Estimated by a model fitted to DFT

{"compound": "P3̄m1 TiTe₂ (0001)/P2₁/c As₂S₃ (010) interface", "method": "surrogate r²SCAN+rVV10", "remark": "this method failed a lab check: work of separation", "ideal work of separation (W_sep) [J m⁻²]": 0.23}
{"compound": "Fm3̄m LaSb (100)/Pm3̄m LaSn₃ (110) interface", "method": "surrogate r²SCAN+rVV10", "ideal work of separation (W_sep) [J m⁻²]": 0.99}